Estimates, from a fitted model

Right, the ML-estimated volume per atom of Ba2ErBiS5 is 26.7 Å³.

Q: What is the ML-estimated average volume per atom of Mg4Cs2V4O15?
A: 15.5 Å³.